Machine-learning estimates, not calculations

| crystal | theory | interfacial work of separation [J/m²] |
|---|---|---|
| Pnma Ni2Si (101) grown on Pbcn Mo2C (010) | surrogate r2SCAN+rVV10 | 4.39 |
| C2/m Ni3Sn4(001) on P4/nmm PaAs2(001) | surrogate r2SCAN+rVV10 | 1.46 |
| Fd-3m LaNi2 (100) grown on I4/mmm NbGa3 (001) | surrogate r2SCAN+rVV10 | 3.12 |
| P6422 TaSi2 (10-11) grown on Fm-3m Ac (111) | surrogate r2SCAN+rVV10 | 2.65 |